# Approximate values from a learned model for real and hypothetical materials

| Compound | Symmetry | System | Theory | Phononic thermal diffusivity [mm²/s] |
|---|---|---|---|---|
| orthorhombic Y3VO7 | C2221, No. 20 | at 300 K | ML-r2SCAN meta-GGA | 0.95 |
| orthorhombic Al2HfO5 | Cmc21, No. 36 | at 300 K | ML-r2SCAN meta-GGA | 2.96 |
| tetragonal Ca2SiSc2O7 | P-421m, No. 113 | at 300 K | ML-r2SCAN meta-GGA | 0.91 |
| monoclinic La4Ta5Zn2GeN15 | P21, No. 4 | at 300 K | ML-r2SCAN meta-GGA | 1.20 |
| orthorhombic CuMgSbS4 | Imma, No. 74 | at 300 K | ML-r2SCAN meta-GGA | 2.81 |
| triclinic Na4ZrO4 | P-1, No. 2 | at 300 K | ML-r2SCAN meta-GGA | 1.58 |
| Mn2HfO4 | Pbca | at 300 K | ML-r2SCAN meta-GGA | 1.63 |
| rhombohedral CsNdO2 | R-3m, No. 166 | at 300 K | ML-r2SCAN meta-GGA | 2.75 |
| tetragonal CdZnO2 | I-42d, No. 122 | at 300 K | ML-r2SCAN meta-GGA | 4.4 |
| BBi2O4Br | P4/mmm | at 300 K | ML-r2SCAN meta-GGA | 1.74 |
| KSnP | Ama2 | at 300 K | ML-r2SCAN+rVV10 | 1.83 |
| triclinic Y2GeO4(PbO3) | P-1, No. 2 | at 300 K | ML-r2SCAN meta-GGA | 0.95 |